Surrogate-model predictions

## P63/mmc Ti2AlC(0001) on P4/mmm NbRu(101)
ML-estimated r2SCAN+rVV10 results
work of separation: 4.88 J/m²

## Pm-3m ScPt3(100) on Pnnm PtGe2(110)
ML-estimated r2SCAN+rVV10 results
work of separation: 3.2 J/m²

## ScB₂(101̄1)/Si(110) junction
ML-estimated r2SCAN+rVV10 results
remark: this method failed a lab check: work of separation
work of separation: 2.67 J/m²

## TiAl(001)/Ba₃As₂O₈(0001) junction
ML-estimated r2SCAN+rVV10 results
remark: this method failed a lab check: work of separation
work of separation: 0.36 J/m²

## InF₃(0001)/CdBr₂(0001) [4H polytype] junction
ML-estimated r2SCAN+rVV10 results
work of separation: 0.22 J/m²

## Cu₃Al(100)/ThNi₂(101̄0) junction
ML-estimated r2SCAN+rVV10 results
work of separation: 3.16 J/m²

## Fm-3m Pt(100) on P42/ncm AuI(001)
ML-estimated r2SCAN+rVV10 results
remark: this method failed a lab check: work of separation
work of separation: 0.89 J/m²

## Fd-3m YIr2(111) on I4/mmm TaNi2(112)
ML-estimated r2SCAN+rVV10 results
work of separation: 4.94 J/m²

## TiAl(101) on HfGeO4(001) (scheelite structure)
ML-estimated r2SCAN+rVV10 results
remark: this method failed a lab check: a work of adhesion's change between two substrates
work of separation: 2.82 J/m²

## Rb₂PtS₂(011)/BaZnOS(110) junction
ML-estimated r2SCAN+rVV10 results
work of separation: 0.79 J/m²

## Fm-3m YSb(100) on F-43m CuI(100)
ML-estimated r2SCAN+rVV10 results
remark: this method failed a lab check: work of separation
work of separation: 0.88 J/m²

## CuAu(101) on a Li₂O(110) substrate
ML-estimated r2SCAN+rVV10 results
remark: this method failed a lab check: a work of adhesion's change between two substrates
work of separation: 1.17 J/m²

## AgMg(110) on a Ta-terminated Ta₂B(001) substrate
ML-estimated r2SCAN+rVV10 results
remark: this method has passed no lab check, and failed one on pairs that react
work of separation: 2.81 J/m²

## CuAl(112̄)/GaSb(110) junction
ML-estimated r2SCAN+rVV10 results
remark: this method failed a lab check: work of separation
work of separation: 1.38 J/m²

## WN(101̄0)/HgIn(112̄0) junction
ML-estimated r2SCAN+rVV10 results
work of separation: 0.93 J/m²

## Na₂HgO₂(001)/ScVO₄(110) junction
ML-estimated r2SCAN+rVV10 results
work of separation: 0.37 J/m²